Q: What does ML-r2SCAN give for W3PdAl4 (P4/mmm)?
A: The width of hyperbolic range is 0.000 eV.

Task: estimate the ML-r2SCAN result for monoclinic YMg3Ga (P21/m).
Answer: width of hyperbolic range 0.000 eV

Q: What does ML-r2SCAN give for orthorhombic LuZn2In3Pt4 (Pmmn)?
A: The width of hyperbolic range is 0.000 eV.

Q: What does ML-r2SCAN give for tetragonal Ni3CuAl4 (P4/mmm)?
A: The width of hyperbolic range is 0.000 eV.

Q: What does ML-r2SCAN give for monoclinic Y6As3CTe2 (C2/m)?
A: The width of hyperbolic range is 0.001 eV.

Q: What does ML-r2SCAN+rVV10 give for monoclinic NaTl2PtCl8 (P2/m)?
A: The width of hyperbolic range is 0.843 eV.

Task: estimate the ML-r2SCAN+rVV10 result for rhombohedral MgSn2P2 (R-3m).
Answer: width of hyperbolic range 0.000 eV

Q: What does ML-r2SCAN give for monoclinic ThPd3Y4 (Cm)?
A: The width of hyperbolic range is 0.000 eV.

Q: What does ML-r2SCAN give for tetragonal ordered BaSr0.5Ca1.5Al2Bi3 (P4/mmm)?
A: The width of hyperbolic range is 0.105 eV.

Q: What does ML-r2SCAN give for tetragonal Ta2RhAu2 (P4/mbm)?
A: The width of hyperbolic range is 0.000 eV.

Task: estimate the ML-r2SCAN result for hexagonal Y5Sn4 (P63/mcm).
Answer: width of hyperbolic range 0.000 eV

Q: What does ML-r2SCAN give for tetragonal Mg2Pd9Se (P4/mmm)?
A: The width of hyperbolic range is 0.000 eV.

Q: What does ML-r2SCAN give for tetragonal Pr2Os3B5 (P4/mnc)?
A: The width of hyperbolic range is 0.000 eV.

Task: estimate the ML-r2SCAN result for Sr3CaAc3In6AgPd4 (P1).
Answer: width of hyperbolic range 0.000 eV

Q: What does ML-r2SCAN give for orthorhombic Sc6Zn5Al (Cmmm)?
A: The width of hyperbolic range is 0.000 eV.

Q: What does ML-r2SCAN give for monoclinic Sr3InGa2Cu12Au (C2/m)?
A: The width of hyperbolic range is 0.000 eV.